MoNi8 (I4/mmm) by ML-r²SCAN -> compression modulus 233 GPa
NiTeTi4 (F-43m) by ML-r²SCAN -> compression modulus 131 GPa
Zr2Zn8Ga10Ag5 (P-6) by ML-r²SCAN -> compression modulus 95 GPa
BaBi2Ga (Cmcm) by ML-GGA-PBEsol -> compression modulus 35.8 GPa
SrMgBaN2 (P3m1) by ML-r²SCAN -> compression modulus 66 GPa
As7In4K7SbV (P-1) by ML-r2SCAN+rVV10 -> compression modulus 23.4 GPa
S3Y6Zn2 (C2/m) by ML-r²SCAN -> compression modulus 67 GPa
CsF4Ni (P21/c) by ML-r2SCAN+U -> compression modulus 38.1 GPa
Cs4O4SeTe (P213) by ML-r2SCAN+rVV10 -> compression modulus 17.5 GPa
AlHfScZn (P4mm) by ML-r²SCAN -> compression modulus 99 GPa
Mg2Co2Sn (P4/mbm) by ML-r²SCAN -> compression modulus 77 GPa
ordered Zr0.5Ti0.5Ta (F-43m) by ML-r²SCAN -> compression modulus 137 GPa
Au5CuZr (P4/mmm) by ML-r²SCAN -> compression modulus 145 GPa
Si3SrTm2 (Imm2) by ML-r²SCAN -> compression modulus 74 GPa
AsSb (R3m) by ML-LDA -> compression modulus 55 GPa
C3Ce2Se5 (P4/mbm) by ML-r²SCAN -> compression modulus 49.5 GPa
HfZrRu2Se2 (P-4m2) by ML-r²SCAN -> compression modulus 157 GPa
Mn7Al20Sn4Au5 (R-3) by ML-r²SCAN -> compression modulus 94 GPa
Fe14Ga4IrRu4Te4 (P4/mmm) by ML-r²SCAN -> compression modulus 102 GPa
O6SiSrTe (P-31c) by ML-r²SCAN -> compression modulus 124 GPa
Na29Mg2O(CN2)15(NH2) (Cm) by ML-r²SCAN -> compression modulus 44.9 GPa
Ti2ZnFe2Co6Se12 (Fd-3m) by ML-r²SCAN -> compression modulus 83 GPa
GaOSn2Y (P4/mmm) by ML-r²SCAN -> compression modulus 74 GPa
Na2FeU2(Si2O4)6·4H2O (P-1) by ML-r2SCAN+U -> compression modulus 47.6 GPa
Ho2SSe2TaV (Cm) by ML-GGA-PBEsol -> compression modulus 110 GPa
Sr3MgO4 (R-3c) by ML-r²SCAN -> compression modulus 99 GPa
CuLa4O12Rh2Zn (P-1) by ML-r²SCAN -> compression modulus 164 GPa
NiO8Re2 (P213) by ML-r2SCAN+U -> compression modulus 40.1 GPa
ordered Mg1.5Zn1.5Ta2O8 (P21/c) by ML-r²SCAN -> compression modulus 166 GPa
CaSn3Zn9 (C2/m) by ML-r²SCAN -> compression modulus 64 GPa
AlGe2LaPd (I-4m2) by ML-r²SCAN -> compression modulus 98 GPa
As4Fe5Te (Immm) by ML-r²SCAN -> compression modulus 72 GPa